# Neural-network predictions for possibly hypothetical materials

In–Ge–As–Se glass (17 at.% In, 26 at.% Ge, 10 at.% As and 47 at.% Se) / ML-r²SCAN with HSE06's shift (remark: a learned potential made the glass; this method failed a lab check) / estimated Tauc gap 0.8 eV
yttrium zirconium magnesium oxide glass (Zr/(Y+Zr+Mg) = 0.1, Mg/(Y+Zr+Mg) = 0.07) / ML-r²SCAN with HSE06's shift (remark: a learned potential made the glass; this method failed a lab check) / estimated Tauc gap 5.2 eV
Li–Sb glass (11 at.% Li and 89 at.% Sb) / ML-r²SCAN with HSE06's shift (remark: a learned potential made the glass; this method failed a lab check) / estimated Tauc gap 0.4 eV
gallium zinc germanium tungsten oxide glass (Zn/(Ga+Zn+Ge+W) = 0.28, Ge/(Ga+Zn+Ge+W) = 0.18, W/(Ga+Zn+Ge+W) = 0.13) / ML-r²SCAN with HSE06's shift (remark: a learned potential made the glass; this method failed a lab check) / estimated Tauc gap 4.0 eV
hafnium tantalum niobium oxide glass (Ta/(Hf+Ta+Nb) = 0.18, Nb/(Hf+Ta+Nb) = 0.05) / ML-r²SCAN with HSE06's shift (remark: a learned potential made the glass; this method failed a lab check) / estimated Tauc gap 4.7 eV
SiWON glass (31.6 at.% Si, 2.4 at.% W, 57.4 at.% O and 8.6 at.% N) / ML-r²SCAN with HSE06's shift (remark: a learned potential made the glass; this method failed a lab check) / estimated Tauc gap 4.7 eV
tantalum tellurium oxide glass (Te/(Ta+Te) = 0.16) / ML-r²SCAN with HSE06's shift (remark: a learned potential made the glass; this method failed a lab check) / estimated Tauc gap 4.4 eV
SrHfYON glass (19.6 at.% Sr, 19.2 at.% Hf, 2 at.% Y, 55 at.% O and 4.1 at.% N) / ML-r²SCAN with HSE06's shift (remark: a learned potential made the glass; this method failed a lab check) / estimated Tauc gap 4.4 eV
amorphous Al61Ga26Si13 oxide / ML-r²SCAN with HSE06's shift (remark: a learned potential made the glass; this method failed a lab check) / estimated Tauc gap 4.7 eV
amorphous Si63Al26Y11 oxide / ML-r²SCAN with HSE06's shift (remark: a learned potential made the glass; this method failed a lab check) / estimated Tauc gap 6.6 eV
aluminum lanthanum tantalum oxide glass (La/(Al+La+Ta) = 0.26, Ta/(Al+La+Ta) = 0.23) / ML-r²SCAN with HSE06's shift (remark: a learned potential made the glass; this method failed a lab check) / estimated Tauc gap 5.3 eV
amorphous Hf62Ca22Al10Zr6 oxide / ML-r²SCAN with HSE06's shift (remark: a learned potential made the glass; this method failed a lab check) / estimated Tauc gap 5.5 eV
amorphous Zr oxynitride with 25% N / ML-r²SCAN with HSE06's shift (remark: a learned potential made the glass; this method failed a lab check) / estimated Tauc gap 3.5 eV
amorphous Ga96K4 oxide / ML-r²SCAN with HSE06's shift (remark: a learned potential made the glass; this method failed a lab check) / estimated Tauc gap 3.3 eV
Si–As–Te–Se glass (5 at.% Si, 17 at.% As, 12 at.% Te and 66 at.% Se) / ML-r²SCAN with HSE06's shift (remark: a learned potential made the glass; this method failed a lab check) / estimated Tauc gap 1.3 eV
Ag–Ge–Te–Se glass (5 at.% Ag, 30 at.% Ge, 32 at.% Te and 33 at.% Se) / ML-r²SCAN with HSE06's shift (remark: a learned potential made the glass; this method failed a lab check) / estimated Tauc gap 0.7 eV
Al–Te–Se–S glass (15 at.% Al, 11 at.% Te, 9 at.% Se and 65 at.% S) / ML-r²SCAN with HSE06's shift (remark: a learned potential made the glass; this method failed a lab check) / estimated Tauc gap 1.4 eV
La–Ge glass (49 at.% La and 51 at.% Ge) / ML-r²SCAN with HSE06's shift (remark: a learned potential made the glass; this method failed a lab check) / estimated Tauc gap 2.0 eV
amorphous Ta96Lu4 oxide / ML-r²SCAN with HSE06's shift (remark: a learned potential made the glass; this method failed a lab check) / estimated Tauc gap 4.7 eV
titanium zirconium niobium oxide glass (Zr/(Ti+Zr+Nb) = 0.36, Nb/(Ti+Zr+Nb) = 0.13) / ML-r²SCAN with HSE06's shift (remark: a learned potential made the glass; this method failed a lab check) / estimated Tauc gap 4.2 eV
HfAlLaON glass (24.9 at.% Hf, 11.4 at.% Al, 7.4 at.% La, 13 at.% O and 43.4 at.% N) / ML-r²SCAN with HSE06's shift (remark: a learned potential made the glass; this method failed a lab check) / estimated Tauc gap 3.1 eV
SiON glass (39.2 at.% Si, 25.5 at.% O and 35.3 at.% N) / ML-r²SCAN with HSE06's shift (remark: a learned potential made the glass; this method failed a lab check) / estimated Tauc gap 5.0 eV
amorphous In53Se47 oxynitride with 21% N / ML-r²SCAN with HSE06's shift (remark: a learned potential made the glass; this method failed a lab check) / estimated Tauc gap 3.2 eV
amorphous Al67Ta25Si8 oxide / ML-r²SCAN with HSE06's shift (remark: a learned potential made the glass; this method failed a lab check) / estimated Tauc gap 5.1 eV